Approximate values from a learned model for materials that may not exist

Calculations on AlFeGeTa(111) surface (space group Pmmm, no. 47) with ML-r2SCAN yield an adsorption energy E_ads of S at the r2SCAN level of -2.29 eV.
Calculations on Pt3Si2(010) surface (space group Cmcm, no. 63) with an ML model of the study of adsorption in HSE06 (starting from r2SCAN's structures) yield an energy of adsorption of CO from the Heyd–Scuseria–Ernzerhof (HSE06) functional of -0.80 eV.
With an ML model of the study of adsorption in HSE06 (starting from r2SCAN+rVV10's structures), we obtain for the (12-1) surface of CaLa3Zn4O12 (space group Pm) an E_ads(S) from HSE06 of -0.42 eV.
With ML-RPBE, we obtain for AsNiZn(110) surface (space group P-43m, no. 215) an E_ads of CH3 (RPBE) of 0.99 eV.